Values estimated by a neural network for possibly hypothetical materials (not simulated directly)

Formula; Space group; System; Method; Remark; Result
Ba3Mg7In4; C2/m; -; ML-PBEsol; -; predicted band gap 0.00 eV
Mg2Au4In3; Cmce; -; ML-r2SCAN; -; predicted band gap 0.00 eV
Sn2ZnMg2; Ibam, No. 72; -; ML-r2SCAN; -; plasma frequency 5.16 eV
NbTi2C2 (20-1) surface; C2/m, No. 12; -; ML-r2SCAN; -; work function 3.88 eV
cubic CaF2(111)/HfO2(010) (Pbca) interface; -; -; ML-r2SCAN+rVV10 with HSE06 band edges; -; valence offset (film less substrate) -2.29 eV
delafossite PtCoO2(0001)/rocksaline MgMoN2(10-12); -; -; ML-r2SCAN+rVV10 with HSE06 band edges; this method failed a lab check; electron barrier 1.35 eV
WN/AlP(001) interface; -; -; ML-r2SCAN with HSE06 band edges; this method failed a lab check; electron barrier 0.57 eV
TaMgLaSrO6; Pc, No. 7; Li at the Mg position, in the growth regime where the defect forms most readily; ML-r2SCAN with HSE06 band edges; further charges may be stable; formation energy with Fermi level in mid gap -0.32 eV
Ti3Se4; P63/m; (10-11) surface; ML-r2SCAN; -; surface energy 0.64 J/m2
orthorhombic VGdO3; -; -; ML-r2SCAN+U; -; mean linear thermal expansion at 300 K 7.7 ppm/K
tetragonal Zr3Te(101)/hexagonal SrCuAs(10-10); -; -; ML-r2SCAN+rVV10 with HSE06 band edges; this method failed a lab check; electron barrier 0.52 eV
Sc2Sr2Al2In5; P2/m; (10-1) surface; an ML model of the study of adsorption in HSE06 (starting from r2SCAN's structures); -; adsorption energy of H by HSE06 -0.41 eV
PbSrF4; P4/nmm, No. 129; -; ML-r2SCAN and r2SCAN+rVV10; -; electronic permittivity 2.84
PdGeSe3; C2/m; Se vacancy; ML-DD-RSH-CAM; further charges may be stable; transition level above valence band (+1/0) 0.48 eV
Sc7SbS5; Cmcm; -; ML-r2SCAN, quasi-harmonic to first order; -; mean linear thermal expansion at 300 K by r2SCAN 12.1 10⁻⁶/K
two-layer Bi2Te2S slab; -; -; ML-r2SCAN+rVV10; this method failed a lab check; work of separation 0.289 J/m²
NiV8Mn7C12; P-6m2, No. 187; -; ML-PBEsol; -; phonon-limited resistivity at 300 K 70 μΩ cm
amorphous tantalum lanthanum silicon oxynitride (Ta0.4La0.35Si0.25O1.012N0.675); -; -; ML-HSE06; a learned potential made the glass; predicted gap with tail states 3.64 eV
Mg30SiSnGe9Pt; P1, No. 1; neutral missing Pt atom, at the Pt-rich extreme; ML-r2SCAN; -; formation energy 3.58 eV
VBaZr2; Fm-3m, No. 225; -; ML-r2SCAN; -; formation energy 0.26 eV/atom
SPd2Ta (211) surface; Fm-3m, No. 225; -; ML-r2SCAN; -; work function 4.55 eV
MgGa2O4(001) covered by Fe(110); -; -; ML-r2SCAN+rVV10; this method failed a lab check; work of separation 1.23 J/m²
Rh2Pd2Sm; I4/mmm, No. 139; -; ML-r2SCAN; -; phonon-limited resistivity at 300 K 22.1 μΩ cm
orthorhombic AgCuS(001) on a rock-salt LiF(100) substrate; -; -; ML-r2SCAN+rVV10; this method failed a lab check; work of separation 0.30 J/m²
ReOs6Ir; Pmm2; (101) surface; ML-r2SCAN; -; work function 4.96 eV
Ga2SiTe (110) surface; I-42d, No. 122; from the bulk band edges; ML-HSE06; -; ionization energy 5.09 eV
Y/AlN(000-1) interface; -; -; ML-r2SCAN with HSE06 band edges; this method failed a lab check; electron barrier 1.98 eV
SnFeF6; P2/m, No. 10; -; ML-r2SCAN+U and HSE06; -; electronic permittivity 2.16
TiPtBa2O6; P2_1/c, No. 14; -; ML-r2SCAN; -; shear modulus 75 GPa
P6H8BRbN4; Cmc2_1, No. 36; -; ML-r2SCAN+rVV10; -; mean electron effective mass 1.51 m_e
Mg2KCs2F7; I4/mmm, No. 139; -; ML-r2SCAN; -; mean electron effective mass 0.52 m_e
Si-terminated V3Si(111) covered by Sn(100); -; -; ML-r2SCAN+rVV10; this method failed a lab check; work of separation 2.36 J/m²